The following values are all machine-learning estimates of the named functional's results, rather than calculations or measurements. Some random noise has been added.

Question: For the arsenic-sodium pair (As$_{O}$–Na$_{Hf}$) in monoclinic hafnium oxide, what is the pairing energy (> 0 is attractive) for neutral pair from neutral constituents in ML-estimated HSE06? Answer: 3.8 eV.
[ML-estimated HSE06] The Eb for neutral defects (energy cost of separating the pair) for an As–Ag defect pair (As_N–Ag_Ga) in wurtzite gallium mononitride (P6₃mc) is about 1.3 eV.
Turning to a bismuth–nickel defect pair (BiO–NiGe) in rutile GeO2, the ML-estimated HSE06 E_b (isolated defects minus complex) for neutral defects amounts to 3.6 eV.
Modelling the (Na_i–Pd_i) defect complex in hafnium dioxide (Pca2_1) with ML-estimated HSE06, one finds that the binding energy (positive if they attract) (between neutral defects) is 1.47 eV.
Within ML-estimated r2SCAN, the segregation energy per dopant atom for nitrogen on the Ge sublattice placed at the ZrGe (FeB type)-on-Ge(100) interface (remark: an idealized interface) comes to -3.2 eV.
